Machine-learning estimates, not calculations

At the ML-predicted hybrid DFT (HSE06) level, Nᵢ diffusion in orthorhombic hafnium oxide HfO₂ (Pca2₁) (polar orthorhombic, charge state +5) shows a migration barrier of 1.14 eV. According to ML-estimated DFT (r2SCAN), Cᵢ diffusion in trigonal lanthanum oxide La₂O₃ (P3̄m1) (hexagonal, charge state 0) has a migration barrier of 1.6 eV. According to ML-predicted DFT (r2SCAN), Sn migration by the vacancy mechanism in TiSi2 (Fddd) (C54, on Si's site, paired with a vacancy of Si) has a migration barrier of 1.13 eV. At the surrogate DFT (r2SCAN) level, migration of the Zn_Ti–V_Ti pair in tetragonal titanium oxide TiO₂ (P4₂/mnm) (rutile, charge state -6) shows a migration barrier of 1.59 eV. According to ML-hybrid DFT (HSE06), migration of the Ba_Si–V_Si pair in cubic C1 Si1 (F4̄3m) (3C, charge state -4) has a migration barrier of 4.08 eV. According to ML-hybrid DFT (HSE06), Coᵢ diffusion in rhombohedral lithium tantalum oxide LiTaO₃ (R3c) (rhombohedral, charge state +1) has a migration barrier of 1.41 eV. According to estimated DFT (r2SCAN), Tiᵢ diffusion in tetragonal O4 Si1 Zr1 (I4₁/amd) (zircon-type, charge state 0) has a migration barrier of 0.57 eV. According to estimated DFT (r2SCAN), Zr migration by the interstitial mechanism in SnO (P4/nmm) (tetragonal, charge +2) has a migration barrier of 0.91 eV. According to ML-estimated hybrid DFT (HSE06), migration of the Te_O–V_O pair in monoclinic aluminum oxide Al₂O₃ (C2/m) (θ-phase, charge state +2) has a migration barrier of 2.96 eV. According to estimated hybrid DFT (HSE06), Pᵢ diffusion in hexagonal tungsten selenide WSe₂ (P6₃/mmc) (bulk 2H, charge state -1) has a migration barrier of 1.16 eV. According to surrogate DFT (r2SCAN), migration of the P_O–V_O pair in cubic yttrium oxide Y₂O₃ (Ia3̄) (bixbyite, charge state +1) has a migration barrier of 1.99 eV. At the estimated DFT (r2SCAN) level, migration of the Nb_In–V_In pair in cubic indium phosphide InP (F4̄3m) (zinc-blende, charge state -1) shows a migration barrier of 1.76 eV. According to surrogate DFT (r2SCAN), Zrᵢ diffusion in hexagonal N4 Si3 (P6₃/m) (β-phase, charge state +1) has a migration barrier of 0.92 eV. At the surrogate DFT (r2SCAN) level, Ru migration by the vacancy mechanism in Nb (Im-3m) (bcc, on Nb's site, paired with a vacancy of Nb) shows a migration barrier of 1.66 eV. At the estimated DFT (r2SCAN) level, C migration by the interstitial mechanism in ZnSe (F-43m) (zinc-blende, charge +2) shows a migration barrier of 0.99 eV. At the ML-predicted hybrid DFT (HSE06) level, Cᵢ diffusion in trigonal Ge1 O2 (P3₁21) (α-quartz, charge state +4) shows a migration barrier of 1.4 eV. At the ML-estimated DFT (r2SCAN) level, Re migration by the vacancy mechanism in Ge (Fd-3m) (diamond-cubic, on Ge's site, paired with a vacancy of Ge, charge -1) shows a migration barrier of 1.83 eV. According to ML-estimated hybrid DFT (HSE06), Feᵢ diffusion in cubic scandium oxide Sc₂O₃ (Ia3̄) (bixbyite, charge state +2) has a migration barrier of 1.3 eV. At the ML-DFT (r2SCAN) level, migration of the Mn_Ti–V_Ti pair in hexagonal Ti (P6₃/mmc) (hcp) shows a migration barrier of 0.72 eV. According to estimated DFT (r2SCAN), Sb migration by the interstitial mechanism in WS2 (P63/mmc) (bulk 2H, charge 0) has a migration barrier of 0.92 eV. At the estimated DFT (r2SCAN) level, Wᵢ diffusion in cubic cadmium telluride CdTe (F4̄3m) (zinc-blende, charge state +1) shows a migration barrier of 0.92 eV. At the surrogate hybrid DFT (HSE06) level, Asᵢ diffusion in hexagonal beryllium oxide BeO (P6₃mc) (wurtzite, charge state +1) shows a migration barrier of 1.26 eV. At the ML-DFT (r2SCAN) level, migration of the Si_C–V_C pair in cubic C (Fd3̄m) (diamond-cubic, charge state +2) shows a migration barrier of 8.65 eV. According to ML-predicted hybrid DFT (HSE06), migration of the Sb_Si–V_Si pair in cubic Si (Fd3̄m) (diamond-cubic, charge state +2) has a migration barrier of 1.61 eV. According to ML-hybrid DFT (HSE06), P migration by the vacancy mechanism in AlN (P63mc) (wurtzite, on Al's site, paired with a vacancy of Al, charge -3) has a migration barrier of 3.07 eV. At the ML-DFT (r2SCAN) level, Pᵢ diffusion in cubic aluminum arsenide AlAs (F4̄3m) (zinc-blende, charge state +3) shows a migration barrier of 1.27 eV. According to estimated DFT (r2SCAN), Auᵢ diffusion in cubic As1 B1 (F4̄3m) (zinc-blende, charge state +1) has a migration barrier of 1.2 eV. According to estimated DFT (r2SCAN), Pᵢ diffusion in rhombohedral F1 O1 Y1 (R3̄m) (rhombohedral, charge state +3) has a migration barrier of 1.52 eV. At the estimated DFT (r2SCAN) level, Ga migration by the interstitial mechanism in ZrO2 (P42/nmc) (tetragonal, charge -1) shows a migration barrier of 1.34 eV. At the ML-DFT (r2SCAN) level, Siᵢ diffusion in cubic gallium antimonide GaSb (F4̄3m) (zinc-blende, charge state +2) shows a migration barrier of 0.91 eV.